Neural-network predictions

Calculations on a tetragonal Y2BiO2(001) contact on cubic LiBr(100) with ML-r2SCAN+rVV10 with HSE06 band edges (remark: this method failed a lab check) yield a Schottky barrier to the conduction band of 1.68 eV.